Machine-learning estimates for materials that may not exist (not simulated directly).

compound; symmetry; theory; remark; result
Dy7TiAl2As7Os17; Fm-3m, No. 225; ML-DFT (r2SCAN); probably metallic, and in good metals electrons carry most of the heat; minimum lattice thermal conductivity 0.85 W/(m K)
NaKThCl6; P-31c; ML-r²SCAN+rVV10; -; distance to the next valence band 0.000 eV
LiMgH3; R3c, No. 161; ML-r²SCAN+rVV10; -; electron mass (along c) 0.51 m_e
RbYSe2; R-3m, No. 166; ML-r²SCAN shifted to the HSE06 gap + SOC; -; refractive index at 589 nm (across c) 2.43
Au (111) (Fm-3m)/GaSb (110) (F-43m); -; ML-r²SCAN+rVV10 with HSE06 band edges; this method failed a lab check; hole barrier 0.16 eV
Ca2HfS4; Cmmm, No. 65; ML-r²SCAN + SOC; -; valence spin splitting coefficient α 0.0000 eV Å
La2Y14Te7Se4S; P-4, No. 81; ML-DFT (r2SCAN); -; vibrational free energy (1000 K) -458 meV/atom
NiAgHg2Pd2Pb2; Cmmm, No. 65; ML-DFT (r2SCAN); -; reflectance (450 nm) 56.7 %
interface of In0.375Al0.4375Ga0.1875As with Al0.625Ga0.375As0.375Sb0.625 on GaAs(001); -; ML-HSE06 + SOC; -; estimated second layer's gap 0.97 eV
LiCdRePtF12; R-3, No. 148; ML-r²SCAN shifted to the HSE06 gap; -; onset of direct absorption at 10 per μm 4.06 eV
ScCo3Sn2; P-3m1; ML-DFT (r2SCAN); -; states at the Fermi level 0.300 per eV per atom
MgIr2B2; Fddd; ML-DFT (r2SCAN); -; estimated band gap with spin-orbit coupling 0.00 eV